Estimated by a model fitted to DFT

surrogate r2SCAN+rVV10 run on I41/amd Sn(101) on P-3m1 Ni2In3(0001) finished: W_sep = 1.54 J/m²